Estimated by a model fitted to DFT

We ran ML-estimated HSE06 on Li occupying one Zn site and Sb at a site normally held by Zn side by side in wurtzite ZnO (remark: shallow levels aren't counted) and found that its distance of the +1/0 level below the conduction band is 0.39 eV.
We ran ML-estimated r2SCAN on diffusing Al interstitials with charge +1 in LiTaO3 (rhombohedral) and found that its kinetic barrier to long-range diffusion is 1.59 eV.
We ran ML-estimated HSE06 on the Sn_Ga-O_i complex in wurtzite GaN and found that its binding energy (attraction positive) for Sn_Ga(+1) + O_i(-2) → Sn_Ga–O_i(-1) is 1.06 eV.
When a H atom at an interstitial site beside Sn substituting for Si in zinc-blende SiGe (an ordered alloy) is calculated with ML-predicted HSE06, the Fermi-level-dependent binding energy at the valence band's top is 0.08 eV.
We ran surrogate HSE06 on magnesium on the silicon site paired with a vacancy on the silicon site in low quartz (SiO2) and found that its fixed-charge binding energy (q = -5) is -2.24 eV.
When the Br-on-N substitution with substitutional Br on the N site as its nearest neighbour in cubic BN is calculated with estimated HSE06, the complex binding energy for total charge +2 is 0.32 eV.
When a N_Si substitution paired with an extra, interstitial Mn atom in orthorhombic Si2N2O is calculated with surrogate HSE06, the stabilization energy of the pair in N_Si(-2) + Mn_i(0) → N_Si–Mn_i(-2) is 4.09 eV.
We ran estimated HSE06 on substitutional Zn on the Ge site and the N interstitial side by side in germanium and found that its binding energy, neutral complex from neutral partners is 1.35 eV.
We ran surrogate HSE06 on a nearest-neighbor pair of a Na_i interstitial and a Na atom occupying a Hf site in monoclinic HfO2 (P21/c) (remark: shallow levels aren't counted) and found that its location of ε(+2/+1) above the valence band edge is 0.38 eV.
We ran ML-HSE06 on a vacancy on the As sublattice and Se on the As sublattice side by side in zinc-blende GaAs and found that its binding energy of the neutral pair is 1.3 eV.
When Sn replacing an In atom beside P on the O site in crystalline InGaZnO4, with Ga and Zn ordered in rows is calculated with ML-predicted HSE06, the binding energy of the pair in charge state +2 is -0.27 eV.
We ran ML-estimated r2SCAN on the Ga_Si–V_Si complex with charge -2 in Si (Fd-3m) (diamond-cubic) and found that its migration enthalpy is 1.18 eV.